# Learned estimates of DFT results for possibly hypothetical materials (not simulated directly)

According to ML-DFT-r2SCAN, rhombohedral ReCr6O12 (40-41) (R-3) (from the bulk band edges) has an ionization energy of 5.29 eV. According to ML-DFT-HSE06, tetragonal LuCsSi4Te10 (3 1 4) (I-4) (from the bulk band edges) has an ionization energy of 5.77 eV. According to ML-DFT-HSE06, orthorhombic YSmCs2S4 (0 0 1) (Pmma) (from the bulk band edges) (remark: 4f levels left out) has an ionization energy of 2.80 eV. According to ML-DFT-HSE06, tetragonal LiSrOF (0 0 1) (P4/nmm) (from the bulk band edges) has an ionization energy of 4.79 eV. According to ML-DFT-HSE06, the (10-10) surface of KTlTeO3 (P-3) (from the bulk band edges) has an ionization energy of 5.25 eV. At the ML-r²SCAN+rVV10 level, the (11-20) surface of Ca4TeSe3 (R3m) (from the bulk band edges) shows an ionization energy of 5.13 eV. According to ML-DFT-HSE06, cubic AlRh (2 1 0) (P213) (from the bulk band edges) has an ionization energy of 4.90 eV. According to ML-r²SCAN+rVV10, orthorhombic ZrYLiON2 (0 1 1) (Imm2) (from the bulk band edges) has an ionization energy of 4.11 eV. According to ML-DFT-HSE06, monoclinic ScCO (1 1 -1) (C2/m) (from the bulk band edges) has an ionization energy of 7.05 eV. At the ML-DFT-HSE06 level, calcite-type BaCO3 (01-11) (from the bulk band edges) shows an ionization energy of 6.31 eV. At the ML-r²SCAN+rVV10 level, orthorhombic MgI2 (0 0 1) (Pnma) (from the bulk band edges) shows an ionization energy of 6.58 eV. At the ML-r²SCAN+rVV10 level, hexagonal PtAgLa3Se7 (10-10) (P63) (from the bulk band edges) shows an ionization energy of 5.26 eV. According to ML-DFT-r2SCAN, the (10-10) surface of BiCl3 (P63/m) (from the bulk band edges) has an ionization energy of 7.99 eV. According to ML-r²SCAN+rVV10, tetragonal BaFrSbS4 (1 1 0) (P42/m) (from the bulk band edges) has an ionization energy of 4.67 eV. According to ML-DFT-HSE06, hexagonal ScAgO2 (10-10) (P63/mmc) (from the bulk band edges) has an ionization energy of 6.36 eV. According to ML-DFT-HSE06, the (001) surface of Ba2ScO3F (P4/nmm) (from the bulk band edges) has an ionization energy of 4.33 eV. At the ML-DFT-HSE06 level, monoclinic NaCu2Se2O10H2 (3 1 -1) (C2/m) (from the bulk band edges) shows an ionization energy of 8.89 eV. At the ML-DFT-HSE06 level, orthorhombic CuCsBr3 (1 1 0) (C2221) (from the bulk band edges) shows an ionization energy of 6.49 eV. According to ML-DFT-HSE06, orthorhombic CaSO4 (1 0 2) (Pnma) (from the bulk band edges) has an ionization energy of 8.69 eV. According to ML-r²SCAN+rVV10, orthorhombic SnCuLiTe2 (1 0 0) (Pnma) (from the bulk band edges) has an ionization energy of 4.14 eV. At the ML-DFT-r2SCAN level, the (11-3) surface of SrRhF5 (C2/c) (from the bulk band edges) shows an ionization energy of 6.39 eV. At the ML-DFT-HSE06 level, the (021) surface of SrSiN2 (Cmce) (from the bulk band edges) shows an ionization energy of 4.11 eV. At the ML-r²SCAN+rVV10 level, chalcopyrite SnMgSb2 (1 1 0) (from the bulk band edges) shows an ionization energy of 4.94 eV. According to ML-DFT-HSE06, the (110) surface of ZnCd2S3 (Cmc21) (from the bulk band edges) has an ionization energy of 6.68 eV. At the ML-DFT-HSE06 level, monoclinic RbSbS2 (0 0 1) (C2/c) (from the bulk band edges) shows an ionization energy of 5.00 eV. At the ML-DFT-HSE06 level, tetragonal In2ZnSiAs4 (0 0 1) (I-42m) (from the bulk band edges) shows an ionization energy of 4.84 eV. According to ML-DFT-HSE06, monoclinic Ba2GeAs2 (0 0 1) (P21/c) (from the bulk band edges) has an ionization energy of 3.31 eV. According to ML-DFT-HSE06, orthorhombic CuRbCsF4 (1 3 0) (Cmcm) (from the bulk band edges) has an ionization energy of 6.36 eV. According to ML-DFT-HSE06, monoclinic VGaO4 (2 0 -1) (C2/m) (from the bulk band edges) has an ionization energy of 8.15 eV. According to ML-DFT-HSE06, monoclinic LuO2H2Cl (0 0 1) (C2/c) (from the bulk band edges) has an ionization energy of 8.19 eV. At the ML-DFT-HSE06 level, tetragonal VLuO4 (1 0 0) (I41/amd) (from the bulk band edges) shows an ionization energy of 8.88 eV. According to ML-DFT-HSE06, monoclinic Y2NaKO4 (1 1 0) (Cm) (from the bulk band edges) has an ionization energy of 4.94 eV.